Estimates from a network trained on simulations

ML-r2SCAN run on TaMoN on GaN(000-1) finished: interface energy = -0.28 J/m²
ML-r2SCAN run on crystalline Mo₃TaN₄/a-Al₂O₃ gate stack, with 2 O/nm² at the interface (remark: a learned potential made the glass) finished: unrelaxed work of separation = 2.77 J/m²
ML-r2SCAN run on trigonal TiGe₂O₆ in P3̄1m, (101̄1) surface plane finished: ionization energy = 7.73 eV
ML-HSE06 run on La2SiO3S2 in I4/m finished: predicted band gap = 3.65 eV
ML-r2SCAN run on rhombohedral LaAl₄Ga₇AgPd in R3m finished: predicted band gap = 0.00 eV
ML-r²SCAN+U run on orthorhombic PbHf₂SnO₆ in Amm2, neutral V(O), O-rich chemical potentials finished: defect formation energy = 5.42 eV
ML-HSE06 run on monoclinic Zn₄V₂O₉ in P2₁, Al(Zn) (remark: further charges may be stable) finished: transition level above valence band (+1/0) = 2.83 eV
ML-r²SCAN+rVV10 with HSE06 band edges run on MgF₂(100) covered by Cr(110) finished: electron barrier = 2.75 eV
ML-r2SCAN run on tetragonal LiSr₂AlSb₂H₂ in P4̄m2, (112) surface plane finished: ionization energy = 4.11 eV
ML-r²SCAN+rVV10 run on hexagonal BaZn₁₅S₁₆ in P6₃mc, (0001) surface plane finished: surface energy = 0.71 J/m2
ML-r2SCAN run on hexagonal ZnGeSi₃O₉ in P6̄c2 finished: mean electron mass = 0.48 m_e
ML-r²SCAN+rVV10 run on amorphous Al₂O₃-SiO₂-ZrO₂ (35.1 mol% Al₂O₃ and 18.9 mol% ZrO₂, balance SiO₂) (remark: a learned potential made the glass) finished: density = 3.17 g/cm³
ML-HSE06 run on amorphous Al47Mg36La10Si7 oxide (remark: a learned potential made the glass) finished: predicted gap with tail states = 5.06 eV
ML-r²SCAN+rVV10 run on triclinic Hf₃ON₃Cl in P1 finished: mean lattice thermal conductivity with one isotope of each element at 300 K by the Boltzmann equation in r2SCAN = 7.5 W/(m K)
ML-r2SCAN run on amorphous SnO₂-MgO-ZnO-In₂O₃ (37.5 mol% MgO, 14.6 mol% ZnO and 4.2 mol% In₂O₃, balance SnO₂) (remark: a learned potential made the glass) finished: static dielectric constant = 13.5
ML-r²SCAN+rVV10 run on rhombohedral GeTe in R3̄m, Ge_Te + Te_Ge antisite pair, charge: 0 finished: energy to exchange two nearby atoms = 1.43 eV
ML-r2SCAN run on orthorhombic Mg₂Fe₃Zn₃ in Amm2 finished: shear modulus = 41.3 GPa
ML-HSE06 on a learned potential's paths run on rhombohedral BaOsO₃ in R3̄, Ba diffusion via vacancies, ion charge: 2, path: the easiest finished: migration barrier = 1.34 eV
ML-r2SCAN run on orthorhombic Ti₅CoAl₄ in Pmmm finished: plasma frequency = 2.76 eV
ML-r²SCAN+rVV10 run on Pt₂Ge₃(100) on top of bcc W(110) (remark: this method failed a lab check) finished: work of separation = 3.98 J/m²
ML-r²SCAN+rVV10 with HSE06 band edges run on HfGeO₄(112) grown on MgO(100) finished: valence offset (film less substrate) = -0.42 eV
ML-r2SCAN run on Na solute in Ru at 700 K finished: free energy of segregation to grain boundaries = -0.93 eV
ML-r2SCAN run on amorphous SiO2/HfO2 with an oxide layer of Sc (remark: a learned potential made the glass; this method failed a lab check; the HfO2 is largely crystalline) finished: threshold shift = -0.118 V
ML-r2SCAN run on amorphous Si57Ta30Sr13 oxide (remark: a learned potential made the glass) finished: formation energy = -3.00 eV/atom
ML-r²SCAN+rVV10 run on amorphous Ge₅₂Se₄₈ (remark: a learned potential made the glass) finished: Young's modulus = 32.2 GPa
ML-r2SCAN run on triclinic SrBe₂Si₃Mo₃O₁₈ in P1̄ finished: predicted band gap = 3.87 eV
ML-r2SCAN run on triclinic ordered Sr₁.₂₅Ca₀.₇₅Si in P1 finished: shear modulus = 20.6 GPa
ML-r2SCAN run on tetragonal Ba₃Hf₃Co₂Ag₉Pd₂ in I4mm finished: bulk modulus = 67 GPa
ML-r2SCAN run on triclinic Ca₁₀Mg₂CdGe₄N₁₄ in P1̄, (100) surface plane, from the bulk band edges finished: ionization energy = 3.39 eV
ML-r²SCAN+rVV10 run on zinc-blende MgS, neutral V(Mg), Mg-rich chemical potentials finished: defect formation energy = 6.74 eV
ML-r2SCAN run on orthorhombic HfTi₂N₃ in Immm, (112) surface plane finished: surface energy = 1.68 J/m2
ML-r2SCAN run on Ba2ZnSe2F2 in Imm2, at 300 K finished: isotopically pure lattice thermal conductivity = 2.67 W/(m K)